Surrogate-model predictions for known or invented materials (not simulated directly).

ML-DFT-r2SCAN predicts that ZnSn₄SbC₄Br₄ (P321) has an intensity reflection coefficient at 650 nm of 26 %.
ML-DFT-r2SCAN predicts that Mg6Ti6Ga9Ni2Sb3 (R-3m) has an Im ε_inter at ħω = 0.5 eV of 42.